Surrogate-model predictions

With ML-predicted HSE06, we obtain for the $\mathrm{As_{Si}}$-$\mathrm{Al_{C}}$ complex in 4H-SiC (P6$_{3}$mc) (remark: shallow levels aren't counted) a (2+/+) thermodynamic transition level above the valence band edge of 0.33 eV.

With ML-estimated HSE06, we obtain for the $\mathrm{Na_{i}}$-$\mathrm{Sr_{Hf}}$ complex in m-HfO$_{2}$ (remark: shallow levels aren't counted) a (+/−) thermodynamic transition level above the valence band edge of 1.05 eV.

With surrogate HSE06, we obtain for the $\mathrm{Zr_{Ge}}$-$\mathrm{As_{O}}$ complex in α-quartz GeO$_{2}$ (P3$_{1}$21) (remark: shallow levels aren't counted) a (4+/3+) thermodynamic transition level above the valence band edge of 0.64 eV.

With ML-HSE06, we obtain for the $\mathrm{v_{Zr}}$-$\mathrm{C_{Zr}}$ complex in baddeleyite (ZrO$_{2}$) (remark: shallow levels aren't counted) a (0/−) thermodynamic transition level above the valence band edge of 1.8 eV.

With ML-predicted HSE06, we obtain for the $\mathrm{Fe_{i}}$-$\mathrm{Cl_{i}}$ complex in Si (remark: shallow levels aren't counted) a (+/0) thermodynamic transition level above the valence band edge of 0.98 eV.

With ML-HSE06, we obtain for the $\mathrm{F_{i}}$-$\mathrm{N_{B}}$ complex in h-BN (P6$_{3}$/mmc) (remark: shallow levels aren't counted) a (+/0) thermodynamic transition level above the valence band edge of 2.12 eV.

Calculations on the $\mathrm{Nb_{Si}}$-$\mathrm{C_{Si}}$ complex in α-quartz SiO$_{2}$ with surrogate HSE06 (remark: shallow levels aren't counted) yield a (−/2−) thermodynamic transition level above the valence band edge of 7.66 eV.

With estimated HSE06, we obtain for Sn on Al's site next to interstitial Al in α-Al2O3 (R-3c) (remark: shallow levels aren't counted) a (4+/2+) thermodynamic transition level above the valence band edge of 3.54 eV.

Calculations on the $\mathrm{Zn_{i}}$-$\mathrm{F_{O}}$ complex in ZnO with surrogate HSE06 (remark: shallow levels aren't counted) yield a (3+/+) thermodynamic transition level above the valence band edge of 2.13 eV.

Calculations on the vanadium interstitial paired with Sc incorporated on the Ga sublattice in GaN with ML-predicted HSE06 (remark: shallow levels aren't counted) yield a (2+/+) thermodynamic transition level above the valence band edge of 2.08 eV.

Calculations on the $\mathrm{Mo_{Al}}$-$\mathrm{Li_{Al}}$ complex in AlN with surrogate HSE06 (remark: shallow levels aren't counted) yield a (2+/+) thermodynamic transition level above the valence band edge of 0.31 eV.